{"compound": "Li7Ti3B12C5", "space_group": "P6_3/mmc", "method": "ML-r²SCAN", "bulk over shear modulus": 1.214}
{"compound": "V6Zn3In3B3C2", "space_group": "C2", "method": "ML-r²SCAN", "bulk over shear modulus": 1.48}
{"compound": "CoGe23", "space_group": "P1", "method": "ML-r²SCAN", "bulk over shear modulus": 1.44}
{"compound": "Na4GeAs2S", "space_group": "P2/m", "method": "ML-r²SCAN", "bulk over shear modulus": 1.82}
{"compound": "Ti4Rh3Pt2", "space_group": "Amm2", "method": "ML-r²SCAN", "bulk over shear modulus": 3.25}
{"compound": "ScIn2P3Se6S3O3", "space_group": "P4_2mc", "method": "ML-r2SCAN+rVV10", "bulk over shear modulus": 2.15}
{"compound": "IrBe12", "space_group": "I4/mmm", "method": "ML-r²SCAN", "bulk over shear modulus": 1.107}
{"compound": "Ru3SiC", "space_group": "Cmcm", "method": "ML-r²SCAN", "bulk over shear modulus": 2.50}
{"compound": "Hf6BBi2", "space_group": "I-4m2", "method": "ML-r²SCAN", "bulk over shear modulus": 1.92}
{"compound": "Pt4CoGaAl2", "space_group": "R-3m", "method": "ML-r²SCAN", "bulk over shear modulus": 4.29}
{"compound": "Sc8PTe4S3", "space_group": "R-3m", "method": "ML-r²SCAN", "bulk over shear modulus": 1.59}
{"compound": "CaYAgTe3", "space_group": "P2_1/m", "method": "ML-r2SCAN+rVV10", "bulk over shear modulus": 2.14}
{"compound": "Tm8P4Te3", "space_group": "C2/m", "method": "ML-r²SCAN", "bulk over shear modulus": 1.53}
{"compound": "TiGe", "space_group": "P2/m", "method": "ML-r²SCAN", "bulk over shear modulus": 1.86}
{"compound": "ordered Hf2Ge0.5Si0.5C", "space_group": "P-6m2", "method": "ML-r²SCAN", "bulk over shear modulus": 1.53}
{"compound": "Mn2CrSc", "space_group": "P4/mmm", "method": "ML-r²SCAN", "bulk over shear modulus": 1.38}